Pr4VNi4As8Rh3 (Cmm2) | ML-r2SCAN | luminous transmittance T_lum for a 10 nm thin film 28.8 %
Sr2GeBiAs (P2_1/m) | ML-r2SCAN+rVV10 | luminous transmittance T_lum for a 10 nm thin film 40.1 %
Ba3Mn4In2 (C2/m) | ML-r2SCAN | luminous transmittance T_lum for a 10 nm thin film 35.8 %
La2Pt3Co (Fmmm) | ML-r2SCAN | luminous transmittance T_lum for a 10 nm thin film 21.1 %
YSc5Fe6 (Cmmm) | ML-r2SCAN | luminous transmittance T_lum for a 10 nm thin film 34.5 %
Sr2YMg9 (R-3m) | ML-r2SCAN | luminous transmittance T_lum for a 10 nm thin film 29.8 %
Zr2TiZn5 (I4/mmm) | ML-r2SCAN | luminous transmittance T_lum for a 10 nm thin film 22.6 %
Ca2Sc4AuGe3 (P-4m2) | ML-r2SCAN | luminous transmittance T_lum for a 10 nm thin film 28.9 %